Estimates for ideal, clean interfaces

Im-3m K(111) on Fm-3m NiSi2(111) / ML-predicted r2SCAN+rVV10 / work of separation: 1.09 J/m²
B1 NdTe(100) grown on cubic BaS(100) / ML-predicted r2SCAN+rVV10 (remark: this method failed a lab check: work of separation) / work of separation: 0.89 J/m²
cubic PbTe(110) grown on trigonal HfSe₂(0001) / ML-predicted r2SCAN+rVV10 / work of separation: 0.35 J/m²
hexagonal ScB₂(10-11) grown on cubic ScPtSb(110) / ML-predicted r2SCAN+rVV10 (remark: this method failed a lab check: work of separation) / work of separation: 2.25 J/m²
MAX-phase Ti₂GaN(0001) grown on monoclinic Ni₃Sn₄(100) / ML-predicted r2SCAN+rVV10 / work of separation: 3.92 J/m²
CuPd(110) on NaF(110) (rock salt structure) / ML-predicted r2SCAN+rVV10 (remark: this method failed a lab check: a work of adhesion's change between two substrates) / work of separation: 0.66 J/m²
P-3m1 Sb2Te(0001) on Pm-3n Nb3Pt(111) / ML-predicted r2SCAN+rVV10 / work of separation: 2.88 J/m²
rhombohedral Sr₂NI(0001) grown on rhombohedral MgAl₂Se₄(0001) / ML-predicted r2SCAN+rVV10 / work of separation: 0.14 J/m²
Pm-3m ScAl3(110) on Fm-3m Li2S(110) / ML-predicted r2SCAN+rVV10 (remark: this method failed a lab check: work of separation) / work of separation: 1.3 J/m²
cubic LuMg(100) grown on face-centered cubic Pd(100) / ML-predicted r2SCAN+rVV10 / work of separation: 4.83 J/m²
cubic PbS(110) grown on trigonal SrMg₂As₂(0001) / ML-predicted r2SCAN+rVV10 / work of separation: 0.79 J/m²
Fm-3m PbS(100) on Pna21 BiInO3(110) / ML-predicted r2SCAN+rVV10 / work of separation: 0.55 J/m²
Pm-3m KZnF3(100) on Fm-3m SnF3(100) / ML-predicted r2SCAN+rVV10 / work of separation: 0.47 J/m²
tetragonal Bi₂O₂Se(101) grown on M-GdNbO₄(22-1) / ML-predicted r2SCAN+rVV10 / work of separation: 0.49 J/m²
CuZn(110) on LiYF4(112) (scheelite structure) / ML-predicted r2SCAN+rVV10 (remark: this method failed a lab check: a work of adhesion's change between two substrates) / work of separation: 0.36 J/m²
Fddd Sc2S3(001) on R-3m RbTbSe2(10-14) / ML-predicted r2SCAN+rVV10 / work of separation: 0.59 J/m²
hexagonal Co(10-10) grown on tetragonal Ni₂B(110) / ML-predicted r2SCAN+rVV10 / work of separation: 4.41 J/m²
Imm2 Cu2SnTe3(010) on P42/mnm MgH2(110) / ML-predicted r2SCAN+rVV10 (remark: this method failed a lab check: work of separation) / work of separation: 0.37 J/m²
Fm-3m InTe(100) on Fd-3m Si(100) / ML-predicted r2SCAN+rVV10 (remark: this method failed a lab check: work of separation) / work of separation: 1.24 J/m²
trigonal SnSe₂(0001) grown on monoclinic PbTi₃O₇(001) / ML-predicted r2SCAN+rVV10 / work of separation: 0.39 J/m²
Os(0001) on CdF2(110) (fluorite structure) / ML-predicted r2SCAN+rVV10 (remark: this method failed a lab check: a work of adhesion's change between two substrates) / work of separation: 1.28 J/m²
P63/mmc Er(0001) on Fm-3m Pt(110) / ML-predicted r2SCAN+rVV10 / work of separation: 5.67 J/m²
cubic ZrC(100) grown on rhombohedral KNdTe₂(10-14) / ML-predicted r2SCAN+rVV10 (remark: this method failed a lab check: work of separation) / work of separation: 0.69 J/m²
rhombohedral Pt₃Te₄(0001) grown on monoclinic Zn₃Mo₂O₉(001) / ML-predicted r2SCAN+rVV10 (remark: this method failed a lab check: work of separation) / work of separation: 0.32 J/m²